Values estimated by a neural network for real and hypothetical materials (not calculations).

Compound  Method  Remark  Work of separation [J/m²]
film of Co(0001) on SiO$_{2}$(100) (rutile type)  ML-r2SCAN+rVV10  this method failed a lab check  0.48
film of Pt$_{3}$Sn(111) on orthorhombic perovskite-structured NaTaO$_{3}$(001)  ML-r2SCAN+rVV10  this method failed a lab check  0.77